Estimated by a model fitted to DFT

When one O atom in an interstitial position and the O interstitial side by side in cubic ZnS is calculated with surrogate HSE06, the neutral-state association energy is 0.66 eV.

We ran estimated HSE06 on Na at an interstitial site paired with Si substituting for La at nearest-neighbour distance in hexagonal La2O3 and found that its binding energy (positive if they attract) (Si_La(-1) + Na_i(+1) → Si_La–Na_i(0)) is 0.63 eV.

We ran ML-estimated HSE06 on the Sb_Si-Se_Si complex in silicon and found that its fixed-charge binding energy for Sb_Si(+1) + Se_Si(0) → Sb_Si–Se_Si(+1) is 0.65 eV.

We ran ML-estimated HSE06 on the 1NN complex of the Ca_Al substitutional defect with Sn on the Al sublattice in wurtzite AlN and found that its equilibrium binding energy at mid-gap is 0.53 eV.

We ran ML-estimated HSE06 on an extra, interstitial potassium atom beside germanium at a gallium site in α-GaN and found that its neutral-state association energy is -0.34 eV.

We ran estimated HSE06 on an extra, interstitial N atom beside a B atom occupying a Sr site in tetragonal SrTiO3 and found that its Fermi-level-dependent binding energy at the conduction band's bottom is 1.06 eV.

When the In_Sn-W_Sn complex in α-SnO (space group P4/nmm) is calculated with ML-predicted HSE06, the charge-conserving binding energy for In_Sn(-1) + W_Sn(+2) → In_Sn–W_Sn(+1) is 0.47 eV.

When a nearest-neighbor pair of a tungsten atom occupying a zirconium site and germanium substituting for zirconium in monoclinic ZrO2 (space group P21/c) is calculated with ML-estimated HSE06, the binding energy associated with Ge_Zr(0) + W_Zr(+1) → Ge_Zr–W_Zr(+1) is 0.25 eV.

We ran ML-HSE06 on the V_Sc-V_Sc pair in cubic Sc2O3 and found that its pair binding energy for a Fermi level at mid-gap is -1.78 eV.

We ran ML-predicted HSE06 on B substituting for C directly beside one Cl atom in place of a host C atom in diamond and found that its binding energy for B_C(-1) + Cl_C(0) → B_C–Cl_C(-1) is 1.14 eV.

When a vanadium interstitial adjacent to Ba at the In position in bixbyite indium(III) oxide (space group Ia-3) is calculated with surrogate hybrid DFT (HSE06), the binding energy (positive if they attract) (Ba_In(-1) + vanadium_i(+3) → Ba_In–vanadium_i(+2)) is 1.47 eV.

We ran surrogate HSE06 on B at a site normally held by Hf adjacent to a single La atom replacing Hf in HfZrO4 (space group Pc) (an ordered alloy) and found that its binding energy for E_F pinned at mid-gap is 0.54 eV.